{"formula": "a-Fe62Ta11Si17B10", "xc": "ML-r2SCAN", "remark": "a learned potential made the glass", "gravimetric density [g/cm3]": 8.45}
{"formula": "non-crystalline Ge8P5Te3Se84", "xc": "ML-r2SCAN+rVV10", "remark": "a learned potential made the glass", "gravimetric density [g/cm3]": 4.17}
{"formula": "amorphous Hf59Si21Al20 oxide", "xc": "ML-r2SCAN+rVV10", "remark": "a learned potential made the glass", "gravimetric density [g/cm3]": 6.88}
{"formula": "non-crystalline As45Te33Se22", "xc": "ML-r2SCAN+rVV10", "remark": "a learned potential made the glass", "gravimetric density [g/cm3]": 5.01}
{"formula": "amorphous Ge18Te57Se25", "xc": "ML-r2SCAN+rVV10", "remark": "a learned potential made the glass", "gravimetric density [g/cm3]": 5.11}
{"formula": "non-crystalline In46Te7Se47", "xc": "ML-r2SCAN+rVV10", "remark": "a learned potential made the glass", "gravimetric density [g/cm3]": 5.77}
{"formula": "a-Co88Ca5B7", "xc": "ML-r2SCAN", "remark": "a learned potential made the glass", "gravimetric density [g/cm3]": 7.94}
{"formula": "non-crystalline Ti8In4Te31Se57", "xc": "ML-r2SCAN+rVV10", "remark": "a learned potential made the glass", "gravimetric density [g/cm3]": 4.95}
{"formula": "non-crystalline (HfO2)0.484(ZrO2)0.409(Ta2O5)0.075(SiO2)0.032", "xc": "ML-r2SCAN+rVV10", "remark": "a learned potential made the glass", "gravimetric density [g/cm3]": 7.59}
{"formula": "non-crystalline (In2O3)0.374(SnO2)0.473(Ga2O3)0.153", "xc": "ML-r2SCAN+rVV10", "remark": "a learned potential made the glass", "gravimetric density [g/cm3]": 6.53}
{"formula": "amorphous Al47Mo40Ga13 oxide", "xc": "ML-r2SCAN+rVV10", "remark": "a learned potential made the glass", "gravimetric density [g/cm3]": 4.35}
{"formula": "non-crystalline Si0.91Ba0.09O0.916N0.663", "xc": "ML-r2SCAN+rVV10", "remark": "a learned potential made the glass", "gravimetric density [g/cm3]": 2.97}